Machine-learning estimates, not calculations

Crystal; Method; Remark; Work of separation [J/m²]
zirconia (110) [Fm3̄m] grown on silicon diselenide (110) [Ibam]; estimated r2SCAN+rVV10; -; 0.3
P6/mmm ThNi2(10-10) on Fm-3m CdF2(111); estimated r2SCAN+rVV10; this method failed a lab check: work of separation; 1.98
P21/m ZrTe3(001) on Fm-3m ScN(100); estimated r2SCAN+rVV10; this method failed a lab check: work of separation; 0.56
NbIr (101) [P4/mmm] grown on barium orthostannate (001) [I4/mmm]; estimated r2SCAN+rVV10; this method failed a lab check: work of separation; 1.37
P4/mmm PdHg(101) on I4/mmm TiAl3(112); estimated r2SCAN+rVV10; -; 2.81
MnPd (110) [P4/mmm] grown on gallium phosphide (110) [F4̄3m]; estimated r2SCAN+rVV10; this method failed a lab check: work of separation; 1.92
Pnma PtSi(011) on Fm-3m RbI(110); estimated r2SCAN+rVV10; this method failed a lab check: work of separation; 0.45
niobium-tin (111) [Pm3̄n] grown on SrCuAs (0001) [P6₃/mmc]; estimated r2SCAN+rVV10; this method failed a lab check: work of separation; 1.93
Y₃Ge₅ (010) [Fdd2] grown on Ba₂ZrO₄ (110) [I4/mmm]; estimated r2SCAN+rVV10; this method failed a lab check: work of separation; 1.38
lead (100) [Fm3̄m] grown on strontium disulfide (112) [I4/mcm]; estimated r2SCAN+rVV10; this method failed a lab check: work of separation; 0.58
cobalt aluminide (110) [Pm3̄m] grown on Ag₂BaSnSe₄ (010) [I222]; estimated r2SCAN+rVV10; this method failed a lab check: work of separation; 1.7
Cr₃C (011) [Pnma] grown on ErMg (100) [Pm3̄m]; estimated r2SCAN+rVV10; -; 3.59
P4/mmm FePt(101) on P63/mmc Tm(0001); estimated r2SCAN+rVV10; -; 4
interface between CuPd (110) and Pb-terminated tetragonal perovskite-type lead titanate (100); estimated r2SCAN+rVV10; this method failed a lab check: a work of adhesion's change between two substrates; 1.15
Pm-3m CoAl(111) on P63/mmc ScTe(10-10); estimated r2SCAN+rVV10; -; 2.31
Be(0001) on Sr-ended SrHfO3(101) (orthorhombic perovskite structure); estimated r2SCAN+rVV10; this method failed a lab check: a work of adhesion's change between two substrates; 1.25
Pm-3m FeCo(110) on I4/mmm ZrAl3(001); estimated r2SCAN+rVV10; -; 3.89
V₃S (110) [I4̄2m] grown on Pd₃S (001) [Cmcm]; estimated r2SCAN+rVV10; -; 2.92
interface between iridium (001) and C40-type niobium disilicide (112̄1); estimated r2SCAN+rVV10; this method has passed no lab check, and failed one on pairs that react; 5.3
neodymium monotelluride (100) [Fm3̄m] grown on nickel diantimonide (010) [Pnnm]; estimated r2SCAN+rVV10; -; 1.13
Zr₃Si (110) [P4₂/n] grown on Ta₂AlC (0001) [P6₃/mmc]; estimated r2SCAN+rVV10; -; 4.56
molybdenum diphosphide (111) [Cmc2₁] grown on titanium trisulfide (001) [P2₁/m]; estimated r2SCAN+rVV10; this method failed a lab check: work of separation; 0.45
tantalum dioxide (110) [P4₂/mnm] grown on Nb₅Te₄ (110) [I4/m]; estimated r2SCAN+rVV10; -; 0.71
interface between cobalt aluminide (110) and fluorite-type barium fluoride (110); estimated r2SCAN+rVV10; this method failed a lab check: a work of adhesion's change between two substrates; 0.46